These notes report only estimates from a machine-learned model of what the named methods would give, not calculations or measurements. Some random noise has been added.

Method: ML-r2SCAN; property: relaxed separation energy per unit area; structure: the Pd(001)-on-IrO2(110) (rutile structure) interface carrying P at a dose of 8.0e14 cm^-2 (remark: not checked against measurements); value: about 2.01 J/m².
Next is the interface between CuZn(110) and MoB2(01-12) (rhombohedral MoB2 structure) containing 12.1 atoms of B per square nanometre (remark: not checked against measurements), where ML-r2SCAN puts the relaxed interfacial work of separation at 2.5 J/m2.
[ML-r2SCAN] The relaxed work of adhesion for NaCl(110) (rock salt structure) coated with Mo(110), with 3.0 atoms/nm² of B at the boundary (remark: not checked against measurements) is 0.4 J/m².
When Ta(110) on Al-ended Ti2AlN(0001) (211 MAX structure) with a sheet density of 5.2e14 Si atoms per cm² trapped beneath the film (remark: this method has passed no lab check, and failed one on pairs that react) is treated with ML-r2SCAN+rVV10, the relaxed work of adhesion is about 2.86 J/m2.
Based on ML-r2SCAN+rVV10, the relaxed work of separation for fluorite-type NiSi2(110) coated with In(101), with 2.9e14 N atoms per square centimetre at the boundary (remark: this method has passed no lab check, and failed one on pairs that react) is estimated at about 1.4 J/m2.
Here the interfacial work of separation for the La(111)/TiN(001) (rock salt structure) junction incorporating Zr at a coverage of 1.50 ML (remark: not checked against measurements) is given by ML-r2SCAN as about 2.0 J/m².
If ML-r2SCAN is used for Ta(110) in contact with AlF3(10-10) (rhombohedral trifluoride structure) across an interface containing 0.88 ML of O (remark: not checked against measurements), the resulting interfacial work of separation is about 0.22 J/m2.
For the NiAl(110)-on-WSi-ended W5Si3(110) (W5Si3 structure) interface carrying F at 0.38 monolayer coverage (remark: not checked against measurements), the relaxed film-substrate work of separation expected from ML-r2SCAN is 0.7 J/m2.
